Estimates, from a fitted model

For each compound: ML-estimated formation enthalpy [eV/atom]; ML-estimated bulk modulus [GPa]; ML-estimated modulus of rigidity [GPa]
Si4Zr5: -1.0 140 92
Ce2K3Mn: 0.06 8.1 3.75
Gd0.92Eu0.08CoO2.968: -2.6 183 93
Li3Mo3N9Y2: -0.9 85 52
Cl3H12InO6: -1.1 20.1 10.2
scandium bromide (R-3): -2.0 15.3 10.4
AlFGeO4Sr: -3.1 111 61
Cr5Se8: -0.70 62 36.9
NbZr2: -0.06 107 20.4
Zn2Cr3InS8: -0.9 91 38.4
ordered Cs1.5K0.5MoO4: -2.2 25.3 11.5
Se7Si2Sm2: -1.3 42.9 20.4
P2TiIn (Fm-3m): -0.69 89 54
Cd2Sn: -0.01 45.9 16.3
Ga8Ge9Rb2S4Te18: -0.43 25.2 13.4
Al4Cu6S9: -0.9 89 33.7
CsAsPdF8: -2.2 15.0 8.5
Ba(GaO2)2: -2.6 82 37.4
Er3I3O5Ti: -3.0 51 26.8
Ca0.33Sr0.67F2 (Fm-3m): -4.2 72 36.3
TiZnSnGeO7: -2.2 129 51
Ru3Al2(ZnO4)3: -1.9 190 73
Na13B3Te2O17: -2.0 59 29.5
Cs2Si3: -0.17 17.8 10.2
F54Nb22: -2.9 69 35.2
BaScSiN3: -1.6 129 73
sodium dititanate: -2.9 85 46.0
Nd2CoO4: -3.0 140 66
Ge2O6SrZn: -2.3 97 48.8
F9K2PtSm: -2.9 37.1 17.1
CuGa2O4: -1.9 181 70
Al2H8Zn: -0.02 14.5 10.5